{"formula": "Ru₄Al₃Ga₂", "sg": "P4/mmm", "case": "gallium vacancy migration, path: the easiest", "xc": "ML-r2SCAN on a learned potential's paths", "migration energy [eV]": 1.20}